Machine-learning estimates (not simulated directly).

Calculations on BiAsSe2 (space group R-3m) with ML-r²SCAN yield an unscreened plasma frequency of 3.04 eV.

With ML-DD-RSH-CAM, we obtain for a Tl antisite on the K site in TlKF4 (space group C2/c) (remark: further charges may be stable) a (0/-) acceptor level above the valence band of 7.02 eV.

With ML-r²SCAN, we obtain for Ho2Nb3C4 (space group P21/c) an incompressibility of 192 GPa.

With ML-r²SCAN+rVV10, we obtain for the (211) surface plane of Fe5B2As (space group I4/mcm) a surface energy γ of 2.02 J/m^2.